Crystal & Space group & System & Method & Remark & Result \\
\hline
CaAsF$_5$ & P2$_1$/c & - & ML-r²SCAN shifted to the HSE06 gap & - & zero-frequency electronic refractive index 1.54 \\
Pd2Cu & P6222 & - & ML-r2SCAN & - & imaginary part of the interband dielectric function at 0.5 eV 90 \\
F-43m GaSb(110) on R-3c LaAlO3(10-14) & - & - & ML-r²SCAN+rVV10 & - & minimum atom–atom distance between film and substrate 1.9 Å \\
Co$_2$Ag$_4$Pd$_9$ & Cmce & - & ML-r2SCAN & - & 450 nm reflectance 59 % \\
IrPt3 & Cmmm & - & ML-r2SCAN & - & estimated E$_{gap}$ with SO coupling 0.0 eV \\
SnTa2O6 & P31m & - & ML-r2SCAN & - & electron polaron binding energy 281 meV \\
Hf$_2$N$_2$S & P$\bar{3}$m1 & Co substituting for N (CoN) & ML-HSE06 & further charges may be stable & E$_c$ − ε(+/0) 0.7 eV \\
Sr$_6$CuAg & P$\bar{3}$1c & - & ML-r2SCAN & - & crystal density 3.2 g/cc \\